Predictions of a model fitted to DFT

| Formula | Symmetry | Theory | Absorptive part ε$_2$ of the interband dielectric function averaged from 800 to 2500 nm |
|---|---|---|---|
| SrLaNi3 | P3m1 | ML-r2SCAN+rVV10 | 35 |
| tetragonal WRu$_2$Ir | P4/mmm, No. 123 | ML-r²SCAN | 48 |
| tetragonal Mg$_2$Rh$_9$Ga | P4/mmm, No. 123 | ML-r²SCAN | 72 |
| trigonal Y$_2$V$_6$Co$_3$Os$_7$ | P3m1, No. 156 | ML-r²SCAN | 48 |